Values estimated by a neural network for materials that may not exist (not first-principles results):

ML-HSE06 with spin–orbit coupling gives the In₀.₆₂₅Ga₀.₃₇₅P₀.₆₂₅Sb₀.₃₇₅–Mg₀.₄₃₇₅Zn₀.₅₆₂₅Se heterointerface (substrate: InP(001)) (remark: this method failed a lab check) a VBO (first layer relative to the second layer) of 1.48 eV.
ML-HSE06 with spin–orbit coupling predicts that the Ga₀.₅₆₂₅In₀.₄₃₇₅As–AlSb₀.₈₇₅As₀.₁₂₅ heterointerface (substrate: GaSb(110)) (remark: this method failed a lab check) has a VBO (first layer relative to the second layer) of 0.02 eV.
ML-HSE06 with spin–orbit coupling gives the Cd₀.₄₃₇₅Hg₀.₅₆₂₅S–In₀.₄₃₇₅Al₀.₅Ga₀.₀₆₂₅P heterointerface (substrate: InAs(110)) (remark: this method failed a lab check) a VBO (first layer relative to the second layer) of -0.42 eV.
ML-HSE06 with spin–orbit coupling predicts that In0.6875Al0.3125As/In0.5Al0.5As0.75Sb0.25 on In0.375Ga0.625As(001) (remark: this method failed a lab check) has a VBO (first layer relative to the second layer) of -0.23 eV.